Al<sub>0.125</sub>Ga<sub>0.875</sub>P/Al<sub>0.6875</sub>Ga<sub>0.3125</sub>As<sub>0.4375</sub>P<sub>0.5625</sub> heterojunction, coherently strained to (001)-oriented Al<sub>0.125</sub>Ga<sub>0.875</sub>P by ML-HSE06 + spin-orbit coupling (remark: this method failed a lab check) => electron barrier from the first layer into the second -0.33 eV
In<sub>0.3125</sub>Ga<sub>0.6875</sub>N/GaN heterojunction, coherently strained to (0001)-oriented GaN by ML-HSE06 + spin-orbit coupling (remark: this method failed a lab check) => electron barrier from the first layer into the second 0.83 eV
GaAs0.6875Sb0.3125/Al0.625Ga0.375P on Al0.5Ga0.5As0.75Sb0.25(001) by ML-HSE06 + spin-orbit coupling (remark: this method failed a lab check) => electron barrier from the first layer into the second -0.11 eV
Al<sub>0.3125</sub>Ga<sub>0.6875</sub>Sb/Zn<sub>0.625</sub>Cd<sub>0.375</sub>S<sub>0.5</sub>Te<sub>0.5</sub> heterojunction, coherently strained to (110)-oriented CdS<sub>0.1875</sub>Se<sub>0.8125</sub> by ML-HSE06 + spin-orbit coupling (remark: this method failed a lab check) => electron barrier from the first layer into the second -0.54 eV
In0.1875Al0.8125As/Si0.125Ge0.875 on Si0.75Ge0.25(001) by ML-HSE06 + spin-orbit coupling (remark: this method failed a lab check) => electron barrier from the first layer into the second 0.13 eV
In<sub>0.25</sub>Ga<sub>0.75</sub>As/ZnS<sub>0.5625</sub>Se<sub>0.4375</sub> heterojunction, coherently strained to (001)-oriented InP by ML-HSE06 + spin-orbit coupling (remark: this method failed a lab check) => electron barrier from the first layer into the second 0.54 eV
In<sub>0.3125</sub>Al<sub>0.625</sub>Ga<sub>0.0625</sub>As<sub>0.0625</sub>P<sub>0.9375</sub>/In<sub>0.125</sub>Ga<sub>0.875</sub>As<sub>0.1875</sub>P<sub>0.8125</sub> heterojunction, coherently strained to (001)-oriented In<sub>0.4375</sub>Ga<sub>0.5625</sub>P by ML-HSE06 + spin-orbit coupling (remark: this method failed a lab check) => electron barrier from the first layer into the second 0.19 eV
In<sub>0.5</sub>Ga<sub>0.5</sub>Sb/In<sub>0.875</sub>Ga<sub>0.125</sub>As<sub>0.3125</sub>P<sub>0.6875</sub> heterojunction, coherently strained to (001)-oriented In<sub>0.25</sub>Al<sub>0.75</sub>As by ML-HSE06 + spin-orbit coupling (remark: this method failed a lab check) => electron barrier from the first layer into the second -0.28 eV
CdS0.375Se0.625/In0.25Ga0.75As0.3125Sb0.6875 on CdTe(001) by ML-HSE06 + spin-orbit coupling (remark: this method failed a lab check) => electron barrier from the first layer into the second -0.04 eV
GaAs<sub>0.625</sub>Sb<sub>0.375</sub>/In<sub>0.3125</sub>Al<sub>0.6875</sub>As heterojunction, coherently strained to (001)-oriented In<sub>0.375</sub>Ga<sub>0.625</sub>As by ML-HSE06 + spin-orbit coupling (remark: this method failed a lab check) => electron barrier from the first layer into the second 0.36 eV
AlP/In<sub>0.125</sub>Al<sub>0.875</sub>As<sub>0.4375</sub>Sb<sub>0.5625</sub> heterojunction, coherently strained to (001)-oriented InP by ML-HSE06 + spin-orbit coupling (remark: this method failed a lab check) => electron barrier from the first layer into the second 0.70 eV
GaAs<sub>0.5</sub>Sb<sub>0.5</sub>/Ga<sub>0.5</sub>Al<sub>0.5</sub>As<sub>0.5625</sub>P<sub>0.4375</sub> heterojunction, coherently strained to (001)-oriented InP by ML-HSE06 + spin-orbit coupling (remark: this method failed a lab check) => electron barrier from the first layer into the second 0.07 eV
CdSe<sub>0.0625</sub>Te<sub>0.9375</sub>/Cd<sub>0.5</sub>Mg<sub>0.5</sub>Te heterojunction, coherently strained to (001)-oriented CdTe by ML-HSE06 + spin-orbit coupling (remark: this method failed a lab check) => electron barrier from the first layer into the second 0.56 eV
In<sub>0.625</sub>Al<sub>0.1875</sub>Ga<sub>0.1875</sub>As/InAs heterojunction, coherently strained to (110)-oriented InP by ML-HSE06 + spin-orbit coupling (remark: this method failed a lab check) => electron barrier from the first layer into the second -0.26 eV
In<sub>0.125</sub>Ga<sub>0.875</sub>Sb/In<sub>0.125</sub>Al<sub>0.875</sub>As<sub>0.125</sub>Sb<sub>0.875</sub> heterojunction, coherently strained to (001)-oriented In<sub>0.375</sub>Al<sub>0.625</sub>Sb by ML-HSE06 + spin-orbit coupling (remark: this method failed a lab check) => electron barrier from the first layer into the second 0.67 eV
GaAs<sub>0.375</sub>Sb<sub>0.625</sub>/Hg<sub>0.625</sub>Zn<sub>0.375</sub>Se heterojunction, coherently strained to (001)-oriented InP by ML-HSE06 + spin-orbit coupling (remark: this method failed a lab check) => electron barrier from the first layer into the second -0.94 eV
In<sub>0.1875</sub>Al<sub>0.25</sub>Ga<sub>0.5625</sub>As/In<sub>0.25</sub>Al<sub>0.75</sub>As<sub>0.5</sub>P<sub>0.5</sub> heterojunction, coherently strained to (001)-oriented GaAs by ML-HSE06 + spin-orbit coupling (remark: this method failed a lab check) => electron barrier from the first layer into the second 0.02 eV
GaN/Cd<sub>0.1875</sub>Zn<sub>0.8125</sub>O heterojunction, coherently strained to (0001)-oriented ZnO by ML-HSE06 + spin-orbit coupling (remark: this method failed a lab check) => electron barrier from the first layer into the second -0.75 eV
In<sub>0.75</sub>Ga<sub>0.25</sub>P/AlSb heterojunction, coherently strained to (001)-oriented InAs by ML-HSE06 + spin-orbit coupling (remark: this method failed a lab check) => electron barrier from the first layer into the second 0.95 eV
Al0.1875Ga0.8125N/Cd0.0625Zn0.9375O on AlN(0001) by ML-HSE06 + spin-orbit coupling (remark: this method failed a lab check) => electron barrier from the first layer into the second -0.83 eV
In0.3125Ga0.6875As/GaAs0.3125P0.5Sb0.1875 on In0.0625Al0.9375P(001) by ML-HSE06 + spin-orbit coupling (remark: this method failed a lab check) => electron barrier from the first layer into the second 0.41 eV
ZnS<sub>0.625</sub>Te<sub>0.375</sub>/In<sub>0.75</sub>Ga<sub>0.25</sub>P heterojunction, coherently strained to (001)-oriented ZnSe by ML-HSE06 + spin-orbit coupling (remark: this method failed a lab check) => electron barrier from the first layer into the second -0.38 eV
Zn<sub>0.8125</sub>Mg<sub>0.1875</sub>Te/AlAs<sub>0.25</sub>Sb<sub>0.75</sub> heterojunction, coherently strained to (001)-oriented GaSb by ML-HSE06 + spin-orbit coupling (remark: this method failed a lab check) => electron barrier from the first layer into the second -0.23 eV
AlP<sub>0.1875</sub>Sb<sub>0.8125</sub>/In<sub>0.5625</sub>Al<sub>0.4375</sub>As<sub>0.875</sub>Sb<sub>0.125</sub> heterojunction, coherently strained to (110)-oriented GaSb by ML-HSE06 + spin-orbit coupling (remark: this method failed a lab check) => electron barrier from the first layer into the second -0.87 eV